At the ML-DFT-r2SCAN level, Au3Cu on CdS (0001) shows a specific interfacial energy of 0.62 J/m^2.
According to ML-DFT-r2SCAN, LaY2GaB (P42/mmc) has a bulk modulus B of 61 GPa.
According to ML-r2SCAN+rVV10, ZrTaCu5Te2S11 (P4/nmm, No. 129) (remark: without LO-TO splitting) has a highest optical phonon frequency at Γ of 443 cm-1.
At the ML-DFT-r2SCAN level, RbNaMoO4·2H2O (P212121, No. 19) shows an electron effective mass of 10.1 m_0.